Machine-learning estimates, not calculations

ML-estimated r2SCAN+rVV10 predicts that P-31m Ta2N(10-10) on Pnma FeB(001) has a separation work of 3.93 J/m^2.

ML-estimated r2SCAN+rVV10 predicts that CsCl-type TbMg(111) on top of hexagonal Re(10$\bar{1}$0) has a separation work of 3.57 J/m^2.

ML-estimated r2SCAN+rVV10 predicts that Fm-3m Cu(100) on Pm-3m PrB6(111) has a separation work of 2.29 J/m^2.

ML-estimated r2SCAN+rVV10 gives rhombohedral PdCoO$_{2}$(0001) on top of Cu3Au-type HfIr$_{3}$(100) a separation work of 5.67 J/m^2.

ML-estimated r2SCAN+rVV10 predicts that cubic Ir(111) on top of hexagonal LaZn$_{5}$(0001) has a separation work of 4.34 J/m^2.

ML-estimated r2SCAN+rVV10 predicts that rutile-type IrO$_{2}$(100) on top of orthorhombic AlTaO$_{4}$(010) (remark: this method failed a lab check: work of separation) has a separation work of 1.51 J/m^2.

ML-estimated r2SCAN+rVV10 predicts that Pm-3m ErMg(110) on I4/mcm Cr5B3(101) has a separation work of 3.85 J/m^2.

ML-estimated r2SCAN+rVV10 gives α-Co$_{2}$Si(100) on top of tetragonal TeO$_{2}$(100) (remark: this method failed a lab check: work of separation) a separation work of 1.75 J/m^2.

ML-estimated r2SCAN+rVV10 predicts that Fm-3m Rb2PbCl6(110) on Fm-3m HfO2(110) has a separation work of 0.43 J/m^2.

ML-estimated r2SCAN+rVV10 predicts that tetragonal Hf$_{3}$Si$_{2}$(110) on top of tetragonal Pd$_{4}$S(100) has a separation work of 5.01 J/m^2.

ML-estimated r2SCAN+rVV10 gives P6/mmm ThIr5(10-10) on Fddd TiGe2(010) a separation work of 3.68 J/m^2.

ML-estimated r2SCAN+rVV10 predicts that Pnma PdGe(011) on P63/mmc V2AlC(0001) has a separation work of 3.38 J/m^2.